Task: estimate the ML-r2SCAN+U result for NiMnO3 (space group R3c, #161).
Answer: predicted Eg (direct) 1.71 eV

Q: What does ML-HSE06 give for ZnSb2F8 (space group C2/c, #15)?
A: The predicted Eg (direct) is 6.02 eV.

Task: estimate the ML-HSE06 result for CsRb2CaBr5 (space group I4/mcm, #140).
Answer: predicted Eg (direct) 5.30 eV

Task: estimate the ML-HSE06 result for LaScO2S (space group P4mm, #99).
Answer: predicted Eg (direct) 4.61 eV

Q: What does ML-r2SCAN+rVV10 give for Lu4VP3O16 (space group P-1)?
A: The predicted Eg (direct) is 2.40 eV.

Task: estimate the ML-r2SCAN result for CaTeO3 (space group P21/c, #14).
Answer: predicted Eg (direct) 4.16 eV

Q: What does ML-r2SCANh give for Ca2Gd4Al7Si3O23N (space group C2, #5)?
A: The predicted Eg (direct) is 4.44 eV.

Q: What does ML-HSE06 give for HfGeO4 (space group Cmcm, #63)?
A: The predicted Eg (direct) is 5.44 eV.

Task: estimate the ML-r2SCAN result for Pr2Si2O7 (space group Fd-3m, #227) (remark: 4f levels left out).
Answer: predicted Eg (direct) 4.41 eV

Task: estimate the ML-r2SCAN result for Dy7LuHf4O20 (space group C2/c, #15) (remark: 4f levels left out).
Answer: predicted Eg (direct) 4.84 eV

Task: estimate the ML-HSE06 result for Sr8Bi3AsSe2 (space group C2, #5).
Answer: predicted Eg (direct) 1.46 eV

Task: estimate the ML-r2SCAN+U result for BaScFeF7 (space group P21/c, #14).
Answer: predicted Eg (direct) 3.57 eV

Task: estimate the ML-HSE06 result for GeCr3(PO4)6 (space group R3, #146).
Answer: predicted Eg (direct) 1.06 eV

Task: estimate the ML-r2SCAN result for KGdOF2 (space group Pnma, #62).
Answer: predicted Eg (direct) 4.41 eV

Q: What does ML-GW (G0W0@r2SCAN) give for Ag2CdSiS4 (space group I-42m, #121)?
A: The predicted Eg (direct) is 2.37 eV.

Task: estimate the ML-r2SCAN+rVV10 result for CdMn3S4 (space group R-3m, #166).
Answer: predicted Eg (direct) 1.53 eV

Task: estimate the ML-HSE06 result for Rb2MgZn2S4 (space group C2/m).
Answer: predicted Eg (direct) 3.66 eV

Task: estimate the ML-HSE06 result for Li3Al2GaS6 (space group Imm2).
Answer: predicted Eg (direct) 3.95 eV

Task: estimate the ML-r2SCAN result for Ra3Ta4Nb2N12 (space group P-1, #2).
Answer: predicted Eg (direct) 1.78 eV

Q: What does ML-HSE06 give for KCrVOS2 (space group Imma)?
A: The predicted Eg (direct) is 1.69 eV.

Q: What does ML-r2SCAN+rVV10 give for Ba2InTe5 (space group Cm, #8)?
A: The predicted Eg (direct) is 0.58 eV.

Q: What does ML-HSE06 give for TiMn8Cr3Os4O24 (space group R-3m, #166)?
A: The predicted Eg (direct) is 1.62 eV.

Task: estimate the ML-HSE06 result for CsLi2ScO3 (space group Ama2, #40).
Answer: predicted Eg (direct) 5.44 eV

Task: estimate the ML-HSE06 result for KSrMgH3S (space group P4/nmm, #129).
Answer: predicted Eg (direct) 4.03 eV

Q: What does ML-HSE06 give for Sm3ScSe2O4 (space group R3m, #160) (remark: 4f levels left out)?
A: The predicted Eg (direct) is 3.19 eV.

Task: estimate the ML-r2SCAN result for CsUO3 (space group Pm-3m, #221).
Answer: predicted Eg (direct) 1.86 eV

Q: What does ML-HSE06 give for Sr3InGaO6 (space group R3m, #160)?
A: The predicted Eg (direct) is 3.90 eV.

Task: estimate the ML-r2SCAN result for K2Tb2CeMg3TiO12 (space group C2/c) (remark: 4f levels left out).
Answer: predicted Eg (direct) 0.73 eV

Q: What does ML-r2SCAN give for Ba3La2Sn4 (space group P21/c)?
A: The predicted Eg (direct) is 0.28 eV.

Task: estimate the ML-r2SCAN+rVV10 result for Th3TeO8 (space group Cm, #8).
Answer: predicted Eg (direct) 3.50 eV

Q: What does ML-r2SCAN give for Ca3TaAg2PO12 (space group Cc, #9)?
A: The predicted Eg (direct) is 1.12 eV.

Q: What does ML-HSE06 give for MgCa2(PO4)2 (space group P-1)?
A: The predicted Eg (direct) is 7.20 eV.